Rough figures, taken from calculations and perturbed at random

c-BN, carbon–vacancy defect pair (C_{N}–Va_{N}); approximate DFT-HSE06 (remark: C_N–v_N can rearrange into a lower defect; v_N can rearrange into a lower defect); binding energy (positive if they attract) (between neutral defects): 4.75 eV